Properties predicted by machine learning for known or invented materials (not calculations):

Formula, Space group, Functional, Remark, Result
LaMoBO6, Pmm2, ML-r2SCAN, -, "maximum e31,f of a clamped film 0.85 C/m2"
Ca2LaCo6Ge3C3, Pm-3m, ML-r2SCAN, "probably metallic, and in good metals electrons carry most of the heat", κ_min 1.20 W m-1 K-1
Pb8Br3ClF28, C2/c, ML-r2SCAN shifted to the HSE06 gap, -, optical absorption edge at 10 μm⁻¹ (direct transitions only) 4.96 eV
CdCrInS4, Imma, ML-r2SCAN, -, elastic constant C12 45 GPa